Estimates from a network trained on simulations for materials that may not exist (not simulated directly).

HfC [Fm-3m], (111) slab / ML-DFT (r2SCAN) / r2SCAN-calculated sulfur adsorption energy ΔE_S -3.1 eV
NiB [P6/m], (32-50) slab / ML-DFT (r2SCAN) / r2SCAN-calculated oxygen adsorption energy ΔE_O -1.0 eV
V12Al3Si2C3 [Pbam], (010) slab / ML-RPBE / H adsorption energy (RPBE) -0.8 eV
CrNi3 [Pm-3m], (111) surface / an ML model of the study of adsorption in HSE06+D4 (starting from r²SCAN's structures) / OH adsorption energy (HSE06+D4) -0.8 eV
ZnMn2Nb3 [P4/mmm], (001) slab / ML-RPBE / *CO adsorption energy ΔE from RPBE -2.6 eV
Hg4W3 [R-3], (10-11) slab / an ML model of the study of adsorption in HSE06 (starting from r²SCAN's structures) / E_ads(H) from HSE06 -0.3 eV
SrCa2La [R-3m], (0001) surface / ML-RPBE / H adsorption energy (RPBE) -0.7 eV
Ni7Zr2 [C2/m], (20-1) slab / an ML model of the study of adsorption in HSE06+D4 (starting from r²SCAN's structures) / E_ads(F) from HSE06+D4 -2.1 eV
chalcopyrite MgGeAs2, (112) slab / an ML model of the study of adsorption in HSE06 (starting from r²SCAN's structures) / E_ads(N) from HSE06 0.8 eV
Nb2Pd12Ge7 [P-6], (10-10) surface / ML-RPBE / O adsorption energy (RPBE) -1.0 eV
AlKTe2 [I-42d], (110) slab / an ML model of the study of adsorption in HSE06 (starting from r²SCAN's structures) / E_ads(H) from HSE06 0.9 eV
Ag4FeSe4 [I-42m], (001) surface / ML-RPBE / *OH adsorption energy ΔE from RPBE 1.3 eV
Cr7C3 [Pnma], (001) surface / an ML model of the study of adsorption in HSE06 (starting from r²SCAN's structures) / E_ads(Cl) from HSE06 -2.2 eV
Mn8Mo3Si8 [Pnma], (011) slab / ML-RPBE / H adsorption energy (RPBE) -0.6 eV
Gd2Co2I [P3m1], (11-20) surface / an ML model of the study of adsorption in HSE06 (starting from r²SCAN's structures) / adsorption energy E_ads of CO calculated with the HSE06 hybrid functional -2.0 eV
MoCu2O3 [P3], (0001) slab / ML-RPBE / O adsorption energy (RPBE) 1.4 eV
Hf3GeC2 [P6_3/mmc], (10-10) slab / ML-DFT (r2SCAN) / E_ads of OOH (r2SCAN) 1.9 eV
SnCoTh [I4_1md], (112) slab / ML-DFT (r2SCAN) / r2SCAN-calculated oxygen adsorption energy ΔE_O -2.4 eV
Ir [Fm-3m], (111) slab / ML-DFT (r2SCAN) / E_ads of NH3 (r2SCAN) -1.2 eV
WTlRbS4 [P2_1/m], (010) slab / an ML model of the study of adsorption in HSE06+D4 (starting from r²SCAN+rVV10's structures) / E_ads(O) from HSE06+D4 2.0 eV
Pt7Pd7Cr3Mn3 [Pmmm], (111) slab / ML-DFT (r2SCAN) / r2SCAN-calculated hydrogen adsorption energy ΔE_H -0.7 eV
AuAg9Pd2 [P-1], (011) slab / ML-DFT (r2SCAN) / r2SCAN-calculated hydrogen adsorption energy ΔE_H -0.2 eV
Al2Mg3P4 [P-42m], (212) slab / an ML model of the study of adsorption in HSE06+D4 (starting from r²SCAN's structures) / E_ads(C) from HSE06+D4 3.9 eV
Cr2SrO4 [Pnma], (013) slab / an ML model of the study of adsorption in HSE06 (starting from r²SCAN's structures) / E_ads(O) from HSE06 0.4 eV
Nb21NiSb4Os8 [Imm2], (010) slab / ML-RPBE / *OH adsorption energy ΔE from RPBE -1.6 eV
Cu17S8 [P2], (20-1) slab / ML-DFT (r2SCAN) / r2SCAN-calculated fluorine adsorption energy ΔE_F 0.0 eV
BeB2Se4 [I-4], (114) slab / ML-DFT (r2SCAN) / E_ads of OOH (r2SCAN) 3.4 eV
ZrInSbO6 [Pnc2], (210) slab / an ML model of the study of adsorption in HSE06 (starting from r²SCAN's structures) / E_ads(F) from HSE06 0.8 eV
AgMnLaSi2 [I-4m2], (114) slab / ML-RPBE / *OH adsorption energy ΔE from RPBE -1.1 eV
In3Fe [Pnma], (101) slab / ML-RPBE / *COOH adsorption energy ΔE from RPBE -0.6 eV
CrYLaO6 [P4/nmm], (001) slab / an ML model of the study of adsorption in HSE06 (starting from r²SCAN's structures) / adsorption energy E_ads of NH3 calculated with the HSE06 hybrid functional -1.1 eV
IrBa6Sb2 [P2_1/c], (010) slab / ML-RPBE / H adsorption energy (RPBE) -0.6 eV